Surrogate-model predictions for real and hypothetical materials (not first-principles results)

With ML-r2SCAN, we obtain for Rh3TlAl2 [#123] a K0 of 175 GPa.

With ML-HSE06, we obtain for a Sr(Ag) center in AgI3O2 [#166] (remark: further charges may be stable) a (+/0) CTL above the VBM of 1.42 eV.